CdGe2O5 (P-1), (110) surface, from the bulk band edges
functional: ML-HSE06 hybrid DFT
ionization potential: 8.27 eV